Estimates, from a fitted model

Each compound, then its ML-estimated static dielectric constant
RbMnClO₆ is 6.9
Sr1.9Ba0.1PdGe2O7 is 8.6
Br₃N is 4.89
Ca₄Pr₄Nb₂CuO₁₆ is 25.0
MgSi₂B₂OsO₁₀ is 6.4
CdF₁.₄H₀.₆ is 11.2
Ag2W2SO10 is 14.0
TaHO₂ is 10.4